Zn4CrReO6 (C2, monoclinic); ML-DFT-HSE06; estimated band gap 1.33 eV
C12H12Br2CuN2O3 (P-1); ML-DFT-HSE06; estimated band gap 3.13 eV
Zr2TiNiPd3Sb4 (Pm, monoclinic); ML-DFT-HSE06; estimated band gap 0.00 eV
AcFe2InTe6 (P21, monoclinic); ML-DFT-HSE06; estimated band gap 1.13 eV
AgCuIZnBr6 (C2, monoclinic); ML-DD-r2SCANH with spin-orbit coupling; estimated band gap 1.25 eV
Li2Hf2O5·10H2O (C2, monoclinic); ML-DFT-HSE06; estimated band gap 6.55 eV
LiCaMoF6 (P42nm, tetragonal); ML-DFT-HSE06; estimated band gap 4.52 eV
Ta4Ag2O11 (R-3m, rhombohedral); ML-DFT-HSE06; estimated band gap 4.06 eV
ZrRu11O24 (Cm, monoclinic); ML-DFT-HSE06; estimated band gap 0.93 eV
LiTiCoSi (F-43m, cubic); ML-DFT-HSE06; estimated band gap 1.97 eV
KCON5 (P21/c, monoclinic); ML-DFT-HSE06; estimated band gap 4.27 eV
BeIn2P2Se (Pmn21, orthorhombic); ML-DFT-HSE06; estimated band gap 1.85 eV
C3H10HgI3N (P21/c, monoclinic); ML-DFT-HSE06; estimated band gap 3.22 eV
Y3Zr2UO11 (Cmcm, orthorhombic); ML-DFT-HSE06; estimated band gap 3.23 eV
rock-salt ytterbium(II) oxide; ML-DFT-HSE06; estimated band gap 0.10 eV
MgTiNiO4 (P1, triclinic); ML-DFT-HSE06; estimated band gap 4.08 eV
Nb2NiSe6 (C2/m, monoclinic); ML-DFT-HSE06; estimated band gap 0.00 eV
Ag2CdSiS4 (I-4); ML-DFT-HSE06; estimated band gap 2.42 eV
Cu2HgSiSeS3 (Cm); ML-DFT-HSE06; estimated band gap 1.43 eV
Sr2NbO3N (Pnma, orthorhombic); an ML model of an optimally tuned hybrid with spin-orbit coupling; estimated band gap 3.99 eV
As8H6Cl2Cu2N4 (P21/c, monoclinic); ML-DFT-HSE06; estimated band gap 2.17 eV
Sr2AuPaS5 (Cmc21, orthorhombic); ML-HSEsol; estimated band gap 1.40 eV
K5AuAs2 (P63/mmc, hexagonal); ML-DFT-HSE06; estimated band gap 0.97 eV
CsTlCdF6 (Imma, orthorhombic); ML-DFT-HSE06; estimated band gap 3.88 eV